Estimated by a model fitted to DFT

With estimated r2SCAN+rVV10, we obtain for BeTe(110) [F-43m] covered by CaH2(011) [Pnma] an interface separation energy of 1.05 J m-2.
With estimated r2SCAN+rVV10, we obtain for Ge(110) [Fd-3m] covered by CsPbCl3(110) [Pm-3m] an interface separation energy of 0.52 J m-2.
Calculations on the KBr(001) (rock salt type)–Na(110) interface with estimated r2SCAN+rVV10 (remark: this method failed a lab check: a work of adhesion's change between two substrates) yield a work of interfacial separation per unit area of 0.16 J m-2.
With estimated r2SCAN+rVV10, we obtain for the Sn-terminated Zr2SnC(0001) (211 MAX type)–Cu3Au(111) interface (remark: this method has passed no lab check, and failed one on pairs that react) a work of interfacial separation per unit area of 2.32 J m-2.
With estimated r2SCAN+rVV10, we obtain for YH2(110) [Fm-3m] covered by Au(110) [Fm-3m] an interface separation energy of 2.42 J m-2.
With estimated r2SCAN+rVV10, we obtain for P42/mnm TaO2(100) on Cmc21 MoP2(010) an interface separation energy of 1.43 J m-2.
With estimated r2SCAN+rVV10, we obtain for SnS2(0001) [P-3m1] covered by Ta2B(211) [I4/mcm] (remark: this method failed a lab check: work of separation) an interface separation energy of 3.16 J m-2.
Calculations on F-43m ZnS(110) on Pm-3m Na3OCl(110) with estimated r2SCAN+rVV10 yield an interface separation energy of 0.66 J m-2.
Calculations on YbIn(100) [Pm-3m] covered by Y3Ge5(001) [Fdd2] with estimated r2SCAN+rVV10 yield an interface separation energy of 1.99 J m-2.
With estimated r2SCAN+rVV10, we obtain for Zr5Si3(0001) [P63/mcm] covered by Zn(0001) [P63/mmc] an interface separation energy of 2.77 J m-2.
Calculations on PtS(101) [P42/mmc] covered by Pd(110) [Fm-3m] with estimated r2SCAN+rVV10 (remark: this method failed a lab check: work of separation) yield an interface separation energy of 2.24 J m-2.
With estimated r2SCAN+rVV10, we obtain for Ag2O3(010) [Fdd2] covered by CaGeN2(001) [I-42d] an interface separation energy of 3.55 J m-2.
With estimated r2SCAN+rVV10, we obtain for HfC(100) [Fm-3m] covered by Ir2P(110) [Fm-3m] an interface separation energy of 2.65 J m-2.
Calculations on Ag(111) [Fm-3m] covered by Pt2B(10-10) [P63/mmc] with estimated r2SCAN+rVV10 yield an interface separation energy of 2.44 J m-2.
With estimated r2SCAN+rVV10, we obtain for MoSe2(0001) [P63/mmc] covered by Ni(111) [Fm-3m] (remark: this method failed a lab check: work of separation) an interface separation energy of 1.46 J m-2.
With estimated r2SCAN+rVV10, we obtain for InN(10-10) [P63mc] covered by MoB2(10-11) [R-3m] (remark: this method failed a lab check: work of separation) an interface separation energy of 2.84 J m-2.
With estimated r2SCAN+rVV10, we obtain for Ba2ZnAs2(010) [Ibam] covered by Ir2P(110) [Fm-3m] (remark: this method failed a lab check: work of separation) an interface separation energy of 1.45 J m-2.
Calculations on MgTe2(100) [Pa-3] covered by Ti3Al(0001) [P63/mmc] with estimated r2SCAN+rVV10 (remark: this method failed a lab check: work of separation) yield an interface separation energy of 2.2 J m-2.
Calculations on RuTe2(111) [Pa-3] covered by Co(0001) [P63/mmc] with estimated r2SCAN+rVV10 (remark: this method failed a lab check: work of separation) yield an interface separation energy of 2.05 J m-2.
Calculations on NaLuS2(10-14) [R-3m] covered by Ba2MgWO6(100) [Fm-3m] with estimated r2SCAN+rVV10 yield an interface separation energy of 1.48 J m-2.
Calculations on PbI2(0001) [P63mc] [4H polytype] covered by Cs2ZrCl6(111) [Fm-3m] with estimated r2SCAN+rVV10 yield an interface separation energy of 0.18 J m-2.
With estimated r2SCAN+rVV10, we obtain for Li3Sb(111) [Fm-3m] covered by RbHoS2(10-14) [R-3m] an interface separation energy of 0.77 J m-2.
With estimated r2SCAN+rVV10, we obtain for Fm-3m TiN(100) on R-3m B6As(10-11) (remark: this method failed a lab check: work of separation) an interface separation energy of 1.48 J m-2.
Calculations on Pm-3m TbHg(111) on P63/mmc Li3As(0001) with estimated r2SCAN+rVV10 (remark: this method failed a lab check: work of separation) yield an interface separation energy of 1.28 J m-2.